* AgMn2S4 in P2/m, (203) surface: an ML model of the study of adsorption in HSE06 (starting from r2SCAN's structures) H2O adsorption energy (HSE06) -0.4 eV
* Sc8CN3 in R-3m, (10-14) surface: an ML model of the study of adsorption in HSE06 (starting from r2SCAN+rVV10's structures) HSE06 adsorption energy of S -3.9 eV
* La2Ni3Si5(011) surface in Ibam: an ML model of the study of adsorption in HSE06+D4 (starting from r2SCAN's structures) ΔE_ads of S (HSE06-D4) -2.2 eV
* SrAg2In5(012) surface in Immm: ML-RPBE RPBE-calculated nitrogen adsorption energy ΔE_N* 1.0 eV
* YScBiO(100) surface in P4/nmm: ML-RPBE OH adsorption energy using the revised PBE functional of Hammer, Hansen and Nørskov -2.4 eV
* delta-niobium nitride(100) surface: ML-RPBE CO adsorption energy using the revised PBE functional of Hammer, Hansen and Nørskov -0.7 eV
* Zr2PtN(10-10) surface in P6_3/mmc: an ML model of the study of adsorption in HSE06+D4 (starting from r2SCAN's structures) E_ads of OH (HSE06+D4) -2.1 eV
* calcium monophosphide(11-21) surface in P-6m2: ML-RPBE CO adsorption energy using the revised PBE functional of Hammer, Hansen and Nørskov -0.7 eV
* Al4(N2S6)3(100) surface in P2_1/c: ML-DFT-r2SCAN energy of adsorption of OH (r²SCAN meta-GGA) 0.9 eV
* MnPtAuZn(110) surface in P4mm: ML-RPBE CH3 adsorption energy using the revised PBE functional of Hammer, Hansen and Nørskov 1.0 eV
* NaSrY2Sc4Se8(211) surface in I4/mmm: an ML model of the study of adsorption in HSE06 (starting from r2SCAN's structures) HSE06 adsorption energy of H -0.4 eV
* Zr3S4(10-10) surface in P6_3/m: ML-DFT-r2SCAN energy of adsorption of CO (r²SCAN meta-GGA) -2.5 eV
* Nb2VCu3(001) surface in Pmma: ML-RPBE OH adsorption energy using the revised PBE functional of Hammer, Hansen and Nørskov -0.8 eV
* Ta2TiC3(101) surface in C2/m: an ML model of the study of adsorption in HSE06 (starting from r2SCAN's structures) HSE06 adsorption energy of H 0.1 eV
* MoGeSi(010) surface in Fdd2: ML-RPBE CO adsorption energy using the revised PBE functional of Hammer, Hansen and Nørskov -1.6 eV
* Pt3SbTe2(0001) surface in P6_3/mmc: ML-RPBE RPBE-calculated hydrogen adsorption energy ΔE_H* 0.5 eV
* MgPdBi2(10-10) surface in P-3m1: an ML model of the study of adsorption in HSE06+D4 (starting from r2SCAN's structures) E_ads of CO (HSE06+D4) -0.6 eV
* La4BSi3 in Pm-3m, (100) surface: ML-RPBE RPBE-calculated sulfur adsorption energy ΔE_S* -2.6 eV
* Ti3P2N(10-14) surface in P-3m1: ML-RPBE OH adsorption energy using the revised PBE functional of Hammer, Hansen and Nørskov -0.8 eV
* LaTi2Ge5(103) surface in Immm: ML-RPBE RPBE-calculated hydrogen adsorption energy ΔE_H* 0.0 eV
* Pb2V3O9 in P-3m1, (01-11) surface: ML-DFT-r2SCAN energy of adsorption of H2O (r²SCAN meta-GGA) -0.7 eV
* MnRhGe2(110) surface in Pmc2_1: ML-BEEF-vdW, on RPBE's structures adsorption energy ΔE_ads of OH calculated with the BEEF-vdW functional -0.4 eV
* Sc3SbTe3 in I4132, (100) surface: an ML model of the study of adsorption in HSE06+D4 (starting from r2SCAN's structures) E_ads of CO (HSE06+D4) -0.8 eV
* Sc5Ru6Si in Immm, (121) surface: ML-RPBE RPBE-calculated carbon adsorption energy ΔE_C* 0.7 eV
* Cu3Sn in Fm-3m, (100) surface: an ML model of the study of adsorption in HSE06+D4 (starting from r2SCAN's structures) ΔE_ads of S (HSE06-D4) -1.1 eV
* LaZnGaO4 in R3m, (11-20) surface: an ML model of the study of adsorption in HSE06+D4 (starting from r2SCAN's structures) ΔE_ads of F (HSE06-D4) 0.9 eV
* Nb2PtAl3(10-10) surface in P6_3/mmc: ML-DFT-r2SCAN H adsorption energy (r2SCAN) -0.9 eV
* BiPtO4(21-34) surface in R-3: ML-RPBE RPBE-calculated hydrogen adsorption energy ΔE_H* -1.7 eV
* Ba3CdTe4(100) surface in P-43m: ML-RPBE RPBE-calculated sulfur adsorption energy ΔE_S* 0.1 eV
* RhTaO4(11-1) surface in P2/c: ML-DFT-r2SCAN H adsorption energy (r2SCAN) -1.3 eV
* Sc3Zr2Se3 in P63/mcm, (0001) surface: ML-DFT-r2SCAN energy of adsorption of NO (r²SCAN meta-GGA) -3.6 eV
* VGa2(110) surface in Immm: ML-DFT-r2SCAN O adsorption energy (r2SCAN) -0.8 eV